Surrogate-model predictions

crystal, functional, interfacial work of separation [J m⁻²]
hexagonal ruthenium(0001)/cubic ruthenium aluminide (100), ML-predicted r²SCAN+rVV10, 5.2